These calculated values have been blurred a little, so none is exact

approximate HSE06 run on HfZrO4 (space group Pc), Ga substitutional on Hf complexed with a Ta substitutional on Hf (Ga_Hf–Ta_Hf), an ordered alloy (remark: some electrons of Ga_Hf–Ta_Hf(-4) may be the host's own; the host may rearrange around Ga_Hf–Ta_Hf(-4)) finished: (2-/4-) CTL above the VBM = 5.75 eV
approximate HSE06 run on α-quartz SiO2, Ge substitutional on Si complexed with Na in an interstitial position (Ge_Si–Na_i) finished: binding energy (> 0 is attractive) for neutral defects = 1.95 eV
approximate HSE06 run on 4H-SiC, O substitutional on C complexed with a P substitutional on Si (O_C–P_Si) finished: binding energy (> 0 is attractive) for neutral defects = 1.47 eV
approximate HSE06 run on corundum (Al2O3), missing O atom complexed with H in an interstitial position (V_O–H_i) finished: binding energy (> 0 is attractive) for V_O²⁻ + H_i⁻ ⇌ (V_O–H_i)³⁻ = 1.02 eV
approximate HSE06 run on m-ZrO2, Ga substitutional on Zr complexed with a Ga substitutional on Zr (Ga_Zr–Ga_Zr) finished: (0/2-) CTL above the VBM = 2.13 eV
approximate HSE06 run on diamond-cubic Ge, In–vacancy pair (In_Ge–V_Ge) finished: (-/2-) CTL below the CBM = 0.38 eV
approximate HSE06 run on cubic Sc2O3 (space group Ia-3), Al on Sc's site next to a vacancy of Sc (remark: the host may rearrange around Al_Sc–v_Sc(+2); the host may rearrange around v_Sc(+2); a lower state of v_Sc(+2) may be missing) finished: binding energy (> 0 is attractive) for Al_Sc⁰ + V_Sc²⁺ ⇌ (Al_Sc–V_Sc)²⁺ = 0.92 eV
approximate r2SCAN run on β-Ga2O3, interstitial Ni diffusion, q=+1, unpaired electrons: 1 finished: E_mig along [0 1 0] = 0.09 eV
approximate HSE06 run on HfO2 (space group Pca21), Ti substitutional on Hf complexed with a Zr substitutional on Hf (Ti_Hf–Zr_Hf) finished: binding energy (> 0 is attractive) for Ti_Hf⁺ + Zr_Hf⁰ ⇌ (Ti_Hf–Zr_Hf)⁺ = 0.44 eV
approximate HSE06 run on cubic diamond (C), substitutional S impurity complexed with a substitutional Sn impurity (S_C–Sn_C) (remark: S_C–Sn_C(0) has rearranged away from the named sites; the host may rearrange around S_C–Sn_C(0); S_C–Sn_C(0) may not be converged; S_C–Sn_C(-1) has rearranged away from the named sites; the host may rearrange around S_C–Sn_C(-1); S_C–Sn_C(-1) may not be converged) finished: (0/-) CTL above the VBM = 3.88 eV
approximate HSE06 run on diamond cubic Si, substitutional Au impurity complexed with a substitutional Bi impurity (Au_Si–Bi_Si) finished: binding energy (> 0 is attractive) for Fermi energy at the conduction band edge = 1.22 eV
approximate HSE06 run on wurtzite AlN, S substitutional on N complexed with a Zr substitutional on Al (S_N–Zr_Al) finished: (2+/+) CTL above the VBM = 3.45 eV